Machine-learning estimates, not calculations

Crystal  Case  Theory  Remark  Result
Hf0.5Zr0.5O2 in hafnia's polar orthorhombic form, with Hf and Zr in alternate (001) planes  La occupying one Zr site next to Be at a site normally held by Hf  ML-predicted HSE06  shallow levels aren't counted  0/-1 level, VBM-referenced 1.06 eV
zinc-blende GaP  La_Ga-Ni_i pair  ML-HSE06  shallow levels aren't counted  (+1/0) level measured from the valence band maximum 0.58 eV
w-AlN  S on N's site next to interstitial Cr  ML-predicted HSE06  shallow levels aren't counted  position of the +3/+2 level above the VBM 1.29 eV
beta-Si3N4  Y_Si-V_N complex  estimated HSE06  shallow levels aren't counted  thermodynamic charge transition level (0/-1) from the valence band 3.33 eV